# Predictions of a model fitted to DFT for materials that may not exist (not simulated directly)

Calculations on non-crystalline Se31As29S27Ga13 with ML-r²SCAN with HSE06's shift (remark: a learned potential made the glass; this method failed a lab check) yield a predicted Tauc gap of 1.63 eV.
Calculations on non-crystalline Te34As31S22Se13 with ML-r²SCAN with HSE06's shift (remark: a learned potential made the glass; this method failed a lab check) yield a predicted Tauc gap of 1.00 eV.
Calculations on amorphous Hf77Y19Si4 oxynitride with 8% N with ML-r²SCAN with HSE06's shift (remark: a learned potential made the glass; this method failed a lab check) yield a predicted Tauc gap of 4.49 eV.
Calculations on non-crystalline ZrO2-Bi2O3-TiO2 (molar ratio 59.9:27.4:12.7) with ML-r²SCAN with HSE06's shift (remark: a learned potential made the glass; this method failed a lab check) yield a predicted Tauc gap of 3.67 eV.
With ML-r²SCAN with HSE06's shift, we obtain for non-crystalline As67Se33 (remark: a learned potential made the glass; this method failed a lab check) a predicted Tauc gap of 1.17 eV.
With ML-r²SCAN with HSE06's shift, we obtain for amorphous Hf64Pd36 oxynitride with 33% N (remark: a learned potential made the glass; this method failed a lab check) a predicted Tauc gap of 2.98 eV.
Calculations on non-crystalline Ta2O5-B2O3-Y2O3 (molar ratio 39:38:23) with ML-r²SCAN with HSE06's shift (remark: a learned potential made the glass; this method failed a lab check) yield a predicted Tauc gap of 5.03 eV.
Calculations on non-crystalline Te47In33P15Ge5 with ML-r²SCAN with HSE06's shift (remark: a learned potential made the glass; this method failed a lab check) yield a predicted Tauc gap of 0.69 eV.
With ML-r²SCAN with HSE06's shift, we obtain for non-crystalline SiO2-Ta2O5-Y2O3 (molar ratio 71.8:22.4:5.8) (remark: a learned potential made the glass; this method failed a lab check) a predicted Tauc gap of 5.21 eV.
With ML-r²SCAN with HSE06's shift, we obtain for non-crystalline Al2O3-SrO-SiO2 (molar ratio 40.8:43.7:15.5) (remark: a learned potential made the glass; this method failed a lab check) a predicted Tauc gap of 5.46 eV.
Calculations on non-crystalline Ta2O5-SiO2 (molar ratio 60:40) with ML-r²SCAN with HSE06's shift (remark: a learned potential made the glass; this method failed a lab check) yield a predicted Tauc gap of 4.85 eV.
Calculations on non-crystalline S79Ti21 with ML-r²SCAN with HSE06's shift (remark: a learned potential made the glass; this method failed a lab check) yield a predicted Tauc gap of 1.75 eV.
With ML-r²SCAN with HSE06's shift, we obtain for Ta₂₃.₉Ti₈.₅Si₁.₇O₃₆.₉N₂₉ glass (remark: a learned potential made the glass; this method failed a lab check) a predicted Tauc gap of 3.19 eV.
Calculations on non-crystalline TiO2-Nb2O5-GeO2-ZrO2 (molar ratio 60.9:14.9:20.7:3.4) with ML-r²SCAN with HSE06's shift (remark: a learned potential made the glass; this method failed a lab check) yield a predicted Tauc gap of 4.15 eV.
With ML-r²SCAN with HSE06's shift, we obtain for amorphous Si52B42W6 oxynitride with 80% N (remark: a learned potential made the glass; this method failed a lab check) a predicted Tauc gap of 3.89 eV.
With ML-r²SCAN with HSE06's shift, we obtain for non-crystalline P2O5-MgO-SiO2-HfO2 (molar ratio 31.6:36.8:17.1:14.5) (remark: a learned potential made the glass; this method failed a lab check) a predicted Tauc gap of 6.75 eV.
Calculations on non-crystalline In2O3-SiO2-ZrO2 (molar ratio 30.7:48.4:20.9) with ML-r²SCAN with HSE06's shift (remark: a learned potential made the glass; this method failed a lab check) yield a predicted Tauc gap of 3.90 eV.
With ML-r²SCAN with HSE06's shift, we obtain for non-crystalline Te52P23Se19Sb6 (remark: a learned potential made the glass; this method failed a lab check) a predicted Tauc gap of 0.73 eV.
With ML-r²SCAN with HSE06's shift, we obtain for non-crystalline HfO2-ZnO-Al2O3-Ta2O5 (molar ratio 65.6:25.1:5.5:3.8) (remark: a learned potential made the glass; this method failed a lab check) a predicted Tauc gap of 5.09 eV.
With ML-r²SCAN with HSE06's shift, we obtain for non-crystalline Ge46Se28S26 (remark: a learned potential made the glass; this method failed a lab check) a predicted Tauc gap of 1.10 eV.
With ML-r²SCAN with HSE06's shift, we obtain for amorphous Al61Hf22Ti17 oxide (remark: a learned potential made the glass; this method failed a lab check) a predicted Tauc gap of 4.37 eV.
Calculations on amorphous Si56Al44 oxynitride with 46% N with ML-r²SCAN with HSE06's shift (remark: a learned potential made the glass; this method failed a lab check) yield a predicted Tauc gap of 5.14 eV.
Calculations on non-crystalline Si0.53Al0.23B0.18Y0.06O1.24N0.35 with ML-r²SCAN with HSE06's shift (remark: a learned potential made the glass; this method failed a lab check) yield a predicted Tauc gap of 5.53 eV.
Calculations on non-crystalline Te28Ga26Se25Ge21 with ML-r²SCAN with HSE06's shift (remark: a learned potential made the glass; this method failed a lab check) yield a predicted Tauc gap of 0.94 eV.
With ML-r²SCAN with HSE06's shift, we obtain for amorphous P51Hf49 oxide (remark: a learned potential made the glass; this method failed a lab check) a predicted Tauc gap of 6.26 eV.
With ML-r²SCAN with HSE06's shift, we obtain for non-crystalline Ge47Te25As15Se13 (remark: a learned potential made the glass; this method failed a lab check) a predicted Tauc gap of 0.45 eV.
With ML-r²SCAN with HSE06's shift, we obtain for non-crystalline ZrO2-Y2O3-Sc2O3-HfO2 (molar ratio 55.1:16:12.2:16.7) (remark: a learned potential made the glass; this method failed a lab check) a predicted Tauc gap of 5.25 eV.
With ML-r²SCAN with HSE06's shift, we obtain for non-crystalline Si0.76Na0.19Ca0.05O0.28N0.93 (remark: a learned potential made the glass; this method failed a lab check) a predicted Tauc gap of 4.62 eV.
With ML-r²SCAN with HSE06's shift, we obtain for non-crystalline Ge43Ca38Te19 (remark: a learned potential made the glass; this method failed a lab check) a predicted Tauc gap of 1.45 eV.
Calculations on amorphous Bi4In9Te57Se30 with ML-r²SCAN with HSE06's shift (remark: a learned potential made the glass; this method failed a lab check) yield a predicted Tauc gap of 0.68 eV.
With ML-r²SCAN with HSE06's shift, we obtain for amorphous Co41Hf35Zr19Nb5 oxide (remark: a learned potential made the glass; this method failed a lab check) a predicted Tauc gap of 4.28 eV.
With ML-r²SCAN with HSE06's shift, we obtain for non-crystalline S82Sn18 (remark: a learned potential made the glass; this method failed a lab check) a predicted Tauc gap of 1.60 eV.